formula & space group & method & predicted band gap E$_g$ [eV] \\
\hline
hexagonal InFeHf & P-62m & ML-r²SCAN & 0.0 \\
Fe8Al3 & R-3m & ML-r²SCAN & 0.0 \\
tetragonal Sn$_8$Ag$_8$YLa$_7$ & I4$_1$/amd & ML-vdW-DF-cx & 0.0 \\
SnNb4O12 & C2 & ML-r²SCAN+U & 3.0 \\
CeIrGa & Pnma & ML-r²SCAN & 0.0 \\
orthorhombic MnMg$_2$O$_4$ & Pnma & ML-r²SCAN & 1.8 \\
hexagonal Ti$_4$PdC$_2$Y & P-6m2 & ML-r²SCAN & 0.0 \\
monoclinic Cu$_2$MgP$_2$O$_8$ & C2 & ML-r²SCAN & 1.4 \\
monoclinic ordered Sb$_2$Te$_{2.5}$S$_{0.5}$ & Cm & ML-vdW-DF-cx & 0.1 \\
tetragonal RhSc$_4$Sb$_2$ & I4/mcm & ML-r²SCAN & 0.0 \\
Zr4GaC2Sn & P-6m2 & ML-r²SCAN & 0.0 \\
cubic Tc$_2$ScPa & Fm-3m & ML-r²SCAN & 0.0 \\